# ML estimates for real and hypothetical materials

Calculations on Bi(0001) on BP(110) (zinc blende structure) with ML-r²SCAN+rVV10 (remark: this method failed a lab check) yield a W_sep of 0.57 J/m2.
Calculations on Y(0001) in contact with rock salt-structured TiN(110) with ML-r²SCAN+rVV10 (remark: this method failed a lab check) yield a W_sep of 3.53 J/m2.
Calculations on CoAl(110) in contact with Sn-ended orthorhombic perovskite-structured CaSnO3(010) with ML-r²SCAN+rVV10 (remark: this method failed a lab check) yield a W_sep of 2.24 J/m2.
Calculations on Co(0001) in contact with HfO2(110) (polar orthorhombic hafnia type) with ML-r²SCAN+rVV10 (remark: this method failed a lab check) yield a W_sep of 1.76 J/m2.
With ML-r²SCAN+rVV10, we obtain for Ta(110) in contact with lithium niobate-structured LiNbO3(11−20) (remark: this method failed a lab check) a W_sep of 2.73 J/m2.
With ML-r²SCAN+rVV10, we obtain for Na(110) in contact with fluorite-structured CdF2(111) (remark: this method failed a lab check) a W_sep of 1.06 J/m2.
With ML-r²SCAN+rVV10, we obtain for Al(001) on MoC(10−10) (tungsten carbide structure) (remark: this method failed a lab check) a W_sep of 3.70 J/m2.
With ML-r²SCAN+rVV10, we obtain for Pb(001) on CaZrO3(001) (orthorhombic perovskite structure) (remark: this method failed a lab check) a W_sep of 0.50 J/m2.